Estimated by a model fitted to DFT

Formula & Space group & System & Theory & Remark & Result \\
\hline
B4 zinc monoxide & - & carbon-titanium pair (CZn–TiZn) & ML-estimated HSE06 & - & association energy for C$_\text{Zn}$[0] + Ti$_\text{Zn}$[+] → (C$_\text{Zn}$–Ti$_\text{Zn}$)[+] (energy cost of separating the pair) 0.83 eV \\
tetragonal zirconium(IV) oxide & P4$_{2}$/nmc, tetragonal & nickel hopping between interstitial positions, +3 charge state & surrogate r2SCAN & - & migration barrier 2.37 eV \\
ordered Hf$_{0.5}$Zr$_{0.5}$O$_{2}$ & Pc, monoclinic & fluorine-titanium pair (FO–TiZr), ordered alloy structure & surrogate HSE06 & - & association energy for F$_\text{O}$[+] + Ti$_\text{Zr}$[2-] → (F$_\text{O}$–Ti$_\text{Zr}$)[-] (energy cost of separating the pair) 0.71 eV \\
c-elemental silicon & - & defect pair of the silicon self-interstitial and a vanadium interstitial defect & ML-predicted HSE06 & - & association energy for n-type limit, E$_{F}$ = E$_{c}$ (energy cost of separating the pair) 2.45 eV \\
cubic boron nitride & - & lutetium-chlorine pair (Lu$_\text{B}$–Cl$_\text{i}$) & estimated HSE06 & - & association energy for n-type limit, E$_{F}$ = E$_{c}$ (energy cost of separating the pair) 1.21 eV \\
diamond-cubic germanium & Fd-3m, cubic & carbon-hydrogen pair (C$_\text{i}$–H$_\text{i}$) & surrogate HSE06 & shallow levels aren't counted & ε(0/-) − E$_{v}$ 0.53 eV \\
2H-moly disulfide & - & hydrogen-sodium pair (H$_\text{i}$–Na$_\text{i}$) & ML-predicted HSE06 & shallow levels aren't counted & ε(2+/0) − E$_{v}$ 0.49 eV \\
alpha-gallium mononitride & - & copper-manganese pair (Cu$_\text{Ga}$–Mn$_\text{i}$) & ML-estimated HSE06 & shallow levels aren't counted & ε(2+/+) − E$_{v}$ 0.16 eV \\